formula	method	remark	valence-band offset (first layer minus the second layer) [eV]
GaAsSb (Sb fraction 0.75)/InAsP (P fraction 0.875) heterostructure on InP(110)	ML-HSE06 with spin–orbit coupling	this method failed a lab check	1.00